Surrogate-model predictions

## w-aluminium nitride, Hf_Al–W_Al
surrogate HSE06 results
binding energy (energy released on pairing) for (Hf_Al-W_Al)³⁺ formed from Hf_Al¹⁺ + W_Al²⁺: -0.92 eV

## sinoite (disilicon dinitride oxide), V_N–V_N
ML-predicted HSE06 results
binding energy (energy released on pairing) for p-type limit, E_F = E_v: -2.01 eV

## β-gallium sesquioxide (C2/m, No. 12), Ga_i–N_i
ML-estimated HSE06 results
remark: shallow levels aren't counted
(2+/0) level relative to the valence band maximum: 4.09 eV

## zircon (ZrSiO4), C_Si–P_Si
ML-predicted HSE06 results
binding energy (energy released on pairing) for (C_Si-P_Si)¹⁺ formed from C_Si⁰ + P_Si¹⁺: 0.14 eV

## YF3 (Pnma), Au migration by the interstitial mechanism, orthorhombic, charge +1
ML-estimated r2SCAN results
migration barrier: 1.18 eV

## fluorite-type cobalt disilicide, diffusion of the Y_Co-V_Co complex
estimated r2SCAN results
migration barrier: 2.67 eV

## baddeleyite-type hafnium(IV) oxide, C_Hf–F_O
ML-estimated HSE06 results
binding energy (energy released on pairing) for neutral pair from neutral constituents: 2.18 eV

## α-quartz silicon(IV) oxide, C interstitial migration, doubly negative
ML-r2SCAN results
migration barrier: 2.16 eV

## A-type lanthanum sesquioxide, Te_O–O_i
ML-HSE06 results
remark: shallow levels aren't counted
(4+/2+) level relative to the valence band maximum: 1.38 eV

## diamond cubic elemental silicon (Fd-3m, No. 227), pair made of vanadium at an interstitial site and vanadium at an interstitial site
surrogate HSE06 results
remark: shallow levels aren't counted
(2+/1+) level relative to the valence band maximum: 0.42 eV

## 4H-carborundum (P63mc, No. 186), Cl_C–Cr_i
estimated HSE06 results
remark: shallow levels aren't counted
(1+/0) level relative to the valence band maximum: 2.44 eV

## InP (F-43m), Cd migration by the vacancy mechanism, zinc-blende, on In's site, paired with a vacancy of In, charge -4
ML-HSE06 results
migration barrier: 1.87 eV

## hexagonal boron nitride, Cr interstitial migration, doubly positive
ML-predicted HSE06 results
migration barrier: 0.47 eV

## zinc-blende gallium monoarsenide, diffusion of the P_As-V_As complex, doubly negative
ML-estimated r2SCAN results
migration barrier: 2.56 eV

## bixbyite In2O3 (Ia-3), Li on In's site next to Mo on In's site
ML-predicted HSE06 results
remark: shallow levels aren't counted
(2+/1+) level relative to the valence band maximum: 0.29 eV

## tetragonal rutile tin(IV) oxide, C_O–Na_Sn
estimated HSE06 results
binding energy (energy released on pairing) for (C_O-Na_Sn)²⁺ formed from C_O⁴⁺ + Na_Sn²⁻: 6.03 eV

## B4 zinc monoxide, In_Zn–Re_Zn
ML-HSE06 results
binding energy (energy released on pairing) for (In_Zn-Re_Zn)²⁺ formed from In_Zn¹⁺ + Re_Zn¹⁺: -0.42 eV

## cubic diamond (carbon), Sn_C–Be_i
surrogate HSE06 results
remark: shallow levels aren't counted
(1+/0) level relative to the valence band maximum: 3.21 eV

## B1 magnesium monoxide, Ag_Mg–Co_i
surrogate HSE06 results
binding energy (energy released on pairing) for (Ag_Mg-Co_i)²⁺ formed from Ag_Mg⁰ + Co_i²⁺: 0.63 eV

## α-quartz GeO2 (P3121), vacancy of Ge next to interstitial Cl
estimated HSE06 results
remark: shallow levels aren't counted
(1+/0) level relative to the valence band maximum: 2.1 eV

## gallium(III) antimonide-I, Li_Ga–Y_Ga
ML-predicted HSE06 results
remark: shallow levels aren't counted
(1-/2-) level relative to the valence band maximum: 0.14 eV

## theta-Al2O3 (C2/m), C on Al's site next to interstitial Cr
ML-HSE06 results
binding energy (energy released on pairing) for neutral pair from neutral constituents: 3.17 eV

## wurtzite gallium mononitride (P63mc, No. 186), C_Ga–F_i
ML-estimated HSE06 results
binding energy (energy released on pairing) for (C_Ga-F_i)⁰ formed from C_Ga¹⁺ + F_i¹⁻: 1.48 eV

## bixbyite scandium sesquioxide, Hf interstitial migration, doubly positive
estimated r2SCAN results
migration barrier: 2.29 eV